## Hf₅Ga₅As₆Se₄ in P4/mmm, tetragonal
ML-r2SCAN+rVV10 results
crystallographic density D_x: 8.10 g/cm^3